Machine-learning estimates, not calculations

## polar orthorhombic HfO2, nearest-neighbor pair of an extra, interstitial oxygen atom and aluminum in place of one hafnium atom
ML-predicted HSE06 results
pair binding energy at total charge +2: 1.23 eV